Rough figures, taken from calculations and perturbed at random

We ran approximate HSE06 on Ti at a site normally held by Hf paired with Sc occupying one Hf site at nearest-neighbour distance in polar orthorhombic HfO2 and found that its charge-conserving binding energy for Sc_Hf(-1) + Ti_Hf(-1) → Sc_Hf–Ti_Hf(-2) is -0.19 eV.